# Machine-learning estimates (not first-principles results)

Calculations on SiGe (65.625% Ge)/SiGe (68.75% Ge) on a (001) Si substrate with ML-HSE06 + spin-orbit coupling (remark: this method failed a lab check) yield a conduction band lineup (Si₀.₃₁₂₅Ge₀.₆₈₇₅ measured from Si₀.₃₄₃₇₅Ge₀.₆₅₆₂₅) of 0.0 eV.
With ML-HSE06 + spin-orbit coupling, we obtain for In0.375Ga0.625As/Zn0.6875Mg0.3125Se0.5625Te0.4375 on In0.375Ga0.625As(001) (remark: this method failed a lab check) a conduction band lineup (Zn₀.₆₈₇₅Mg₀.₃₁₂₅Se₀.₅₆₂₅Te₀.₄₃₇₅ measured from In₀.₃₇₅Ga₀.₆₂₅As) of 0.9 eV.
With ML-HSE06 + spin-orbit coupling, we obtain for AlGaSb (43.75% Al)/Hg₀.₃₇₅Mg₀.₆₂₅S₀.₅₆₂₅Se₀.₄₃₇₅ on a (001) In₀.₂₅Al₀.₇₅Sb substrate (remark: this method failed a lab check) a conduction band lineup (Hg₀.₃₇₅Mg₀.₆₂₅S₀.₅₆₂₅Se₀.₄₃₇₅ measured from Al₀.₄₃₇₅Ga₀.₅₆₂₅Sb) of -0.8 eV.
With ML-HSE06 + spin-orbit coupling, we obtain for In0.375Ga0.625As0.75P0.25/In0.9375Ga0.0625As on GaAs0.8125P0.1875(001) (remark: this method failed a lab check) a conduction band lineup (In₀.₉₃₇₅Ga₀.₀₆₂₅As measured from In₀.₃₇₅Ga₀.₆₂₅As₀.₇₅P₀.₂₅) of -0.4 eV.
Calculations on In0.5625Ga0.4375P0.9375Sb0.0625/ZnSe on GaAs(110) with ML-HSE06 + spin-orbit coupling (remark: this method failed a lab check) yield a conduction band lineup (ZnSe measured from In₀.₅₆₂₅Ga₀.₄₃₇₅P₀.₉₃₇₅Sb₀.₀₆₂₅) of 0.0 eV.
Calculations on InAs/Al0.25Ga0.75As0.375Sb0.625 on GaSb(001) with ML-HSE06 + spin-orbit coupling (remark: this method failed a lab check) yield a conduction band lineup (Al₀.₂₅Ga₀.₇₅As₀.₃₇₅Sb₀.₆₂₅ measured from InAs) of 0.7 eV.
Calculations on InP/MgSeTe (18.75% Te) on a (001) AlAs₀.₁₈₇₅Sb₀.₈₁₂₅ substrate with ML-HSE06 + spin-orbit coupling (remark: this method failed a lab check) yield a conduction band lineup (MgSe₀.₈₁₂₅Te₀.₁₈₇₅ measured from InP) of 0.9 eV.
With ML-HSE06 + spin-orbit coupling, we obtain for CdMgTe (12.5% Cd)/CdTe on a (110) CdTe substrate (remark: this method failed a lab check) a conduction band lineup (CdTe measured from Cd₀.₁₂₅Mg₀.₈₇₅Te) of -0.8 eV.
Calculations on AlGaN (12.5% Al)/InGaN (18.75% In) on a (0001) ZnO substrate with ML-HSE06 + spin-orbit coupling (remark: this method failed a lab check) yield a conduction band lineup (In₀.₁₈₇₅Ga₀.₈₁₂₅N measured from Al₀.₁₂₅Ga₀.₈₇₅N) of -0.6 eV.
Calculations on InAlN (31.25% In)/InAlN (37.5% In) on a (10−10) GaN substrate with ML-HSE06 + spin-orbit coupling (remark: this method failed a lab check) yield a conduction band lineup (In₀.₃₇₅Al₀.₆₂₅N measured from In₀.₃₁₂₅Al₀.₆₈₇₅N) of -0.2 eV.
Calculations on Al0.0625Ga0.9375As/Hg0.375Zn0.625S on GaAs(001) with ML-HSE06 + spin-orbit coupling (remark: this method failed a lab check) yield a conduction band lineup (Hg₀.₃₇₅Zn₀.₆₂₅S measured from Al₀.₀₆₂₅Ga₀.₉₃₇₅As) of -0.6 eV.
Calculations on In0.375Al0.625P/ZnS0.4375Te0.5625 on GaAs(110) with ML-HSE06 + spin-orbit coupling (remark: this method failed a lab check) yield a conduction band lineup (ZnS₀.₄₃₇₅Te₀.₅₆₂₅ measured from In₀.₃₇₅Al₀.₆₂₅P) of 0.3 eV.
With ML-HSE06 + spin-orbit coupling, we obtain for In₀.₆₂₅Ga₀.₃₇₅As₀.₅₆₂₅P₀.₄₃₇₅/AlGaSb (6.25% Al) on a (001) GaP₀.₃₁₂₅Sb₀.₆₈₇₅ substrate (remark: this method failed a lab check) a conduction band lineup (Al₀.₀₆₂₅Ga₀.₉₃₇₅Sb measured from In₀.₆₂₅Ga₀.₃₇₅As₀.₅₆₂₅P₀.₄₃₇₅) of 0.7 eV.
Calculations on CdMgTe (50% Cd)/CdS₀.₁₈₇₅Se₀.₃₁₂₅Te₀.₅ on a (001) Zn₀.₅Cd₀.₅Te substrate with ML-HSE06 + spin-orbit coupling (remark: this method failed a lab check) yield a conduction band lineup (CdS₀.₁₈₇₅Se₀.₃₁₂₅Te₀.₅ measured from Cd₀.₅Mg₀.₅Te) of -0.9 eV.
Calculations on GaAsSb (93.75% Sb)/ZnCdSe (50% Zn) on a (001) In₀.₃₇₅Al₀.₆₂₅As substrate with ML-HSE06 + spin-orbit coupling (remark: this method failed a lab check) yield a conduction band lineup (Zn₀.₅Cd₀.₅Se measured from GaAs₀.₀₆₂₅Sb₀.₉₃₇₅) of -0.6 eV.
Calculations on InAsP (56.25% P)/GaAsSb (81.25% Sb) on a (001) GaAs₀.₈₁₂₅P₀.₁₈₇₅ substrate with ML-HSE06 + spin-orbit coupling (remark: this method failed a lab check) yield a conduction band lineup (GaAs₀.₁₈₇₅Sb₀.₈₁₂₅ measured from InAs₀.₄₃₇₅P₀.₅₆₂₅) of 0.4 eV.
Calculations on In₀.₁₂₅Al₀.₆₂₅Ga₀.₂₅N/AlN on a (0001) GaN substrate with ML-HSE06 + spin-orbit coupling (remark: this method failed a lab check) yield a conduction band lineup (AlN measured from In₀.₁₂₅Al₀.₆₂₅Ga₀.₂₅N) of 1.1 eV.
Calculations on AlGaN (12.5% Al)/Mg₀.₃₇₅Cd₀.₀₆₂₅Zn₀.₅₆₂₅O on a (0001) GaN substrate with ML-HSE06 + spin-orbit coupling (remark: this method failed a lab check) yield a conduction band lineup (Mg₀.₃₇₅Cd₀.₀₆₂₅Zn₀.₅₆₂₅O measured from Al₀.₁₂₅Ga₀.₈₇₅N) of -0.2 eV.
Calculations on In0.25Ga0.75As/In0.25Al0.625Ga0.125As0.3125Sb0.6875 on Zn0.5625Cd0.4375Se(110) with ML-HSE06 + spin-orbit coupling (remark: this method failed a lab check) yield a conduction band lineup (In₀.₂₅Al₀.₆₂₅Ga₀.₁₂₅As₀.₃₁₂₅Sb₀.₆₈₇₅ measured from In₀.₂₅Ga₀.₇₅As) of 0.8 eV.
Calculations on In₀.₁₈₇₅Al₀.₂₅Ga₀.₅₆₂₅N/ZnO on a (10−10) ZnO substrate with ML-HSE06 + spin-orbit coupling (remark: this method failed a lab check) yield a conduction band lineup (ZnO measured from In₀.₁₈₇₅Al₀.₂₅Ga₀.₅₆₂₅N) of -0.1 eV.
Calculations on Ge/Al₀.₅Ga₀.₅As₀.₄₃₇₅P₀.₅₆₂₅ on a (001) GaAs substrate with ML-HSE06 + spin-orbit coupling (remark: this method failed a lab check) yield a conduction band lineup (Al₀.₅Ga₀.₅As₀.₄₃₇₅P₀.₅₆₂₅ measured from Ge) of 0.0 eV.
Calculations on Ge/Al₀.₉₃₇₅Ga₀.₀₆₂₅As₀.₆₈₇₅Sb₀.₃₁₂₅ on a (001) Si substrate with ML-HSE06 + spin-orbit coupling (remark: this method failed a lab check) yield a conduction band lineup (Al₀.₉₃₇₅Ga₀.₀₆₂₅As₀.₆₈₇₅Sb₀.₃₁₂₅ measured from Ge) of -0.3 eV.
With ML-HSE06 + spin-orbit coupling, we obtain for InGaN (6.25% In)/AlGaN (87.5% Al) on a (10−10) AlN substrate (remark: this method failed a lab check) a conduction band lineup (Al₀.₈₇₅Ga₀.₁₂₅N measured from In₀.₀₆₂₅Ga₀.₉₃₇₅N) of 1.2 eV.
Calculations on GaAs0.0625Sb0.9375/In0.5625Ga0.4375As on Al0.375Ga0.625Sb(110) with ML-HSE06 + spin-orbit coupling (remark: this method failed a lab check) yield a conduction band lineup (In₀.₅₆₂₅Ga₀.₄₃₇₅As measured from GaAs₀.₀₆₂₅Sb₀.₉₃₇₅) of -0.9 eV.